# Learned estimates of DFT results for real and hypothetical materials

formula	symmetry	case	functional	result
Nb$_2$Ge (niobium germanide)	Pnma	(110) slab	ML-r2SCAN	E$_{vac}$ − E$_F$ 4.1 eV
intermetallic Ti$_2$MoPt	P4/mmm	neutral $\mathrm{Va_{Pt}}$, Pt-rich	ML-PBEsol	E$_f$ 3.3 eV
Ba2InSbSe5	Cmc21	-	ML-r2SCAN	static ε$_r$ 29
film of CaCd$_2$Sb$_2$(0001) [P$\bar{3}$m1] on indium phosphide (111)B [F$\bar{4}$3m]	-	-	ML-r2SCAN+rVV10 with HSE06 band edges	band offset VBM(CaCd$_2$Sb$_2$) − VBM(InP) 0.7 eV